| Compound | Symmetry | Functional | Linear birefringence |
|---|---|---|---|
| monoclinic Ba$_{3}$CoRhO$_{6}$ | C2/c, monoclinic | ML-HSE06 | 0.354 |
| tetragonal Ba$_{3}$ZrTi$_{2}$O$_{9}$ | P4mm, tetragonal | ML-r2SCAN | 0.034 |
| CaCuMg30O32 | P4/mmm | ML-r2SCANh, of the electrons alone, at long wavelengths | 0.020 |
| triclinic Fr$_{2}$Mo$_{2}$O$_{7}$ | P-1, triclinic | ML-r2SCAN | 0.077 |
| monoclinic CaW$_{2}$O$_{7}$ | P2$_{1}$, monoclinic | ML-HSE06 | 0.112 |
| monoclinic Rb$_{2}$SnBr$_{4}$Cl$_{2}$ | Cc, monoclinic | ML-HSE06 | 0.040 |
| monoclinic Ag$_{2}$SrSi$_{3}$O$_{8}$ | P2$_{1}$, monoclinic | ML-HSE06, of the electrons alone, at long wavelengths | 0.027 |
| tetragonal LiRa$_{4}$Sc$_{2}$B$_{8}$O$_{18}$Cl$_{3}$ | P4$_{2}$nm, tetragonal | ML-r2SCAN, of the electrons alone, at long wavelengths | 0.028 |
| Cs7AgPb8 | Pa-3 | ML-HSE06 | 0.026 |
| K6MgBr2Cl6 | Fm-3m | ML-HSE06 | 0.000 |
| tetragonal Ca$_{2}$CuS$_{2}$F$_{2}$ | I4/mmm, tetragonal | ML-HSE06 | 0.715 |
| Ca6Zn6Cu2O13 | Cmc21 | ML-r2SCAN | 0.042 |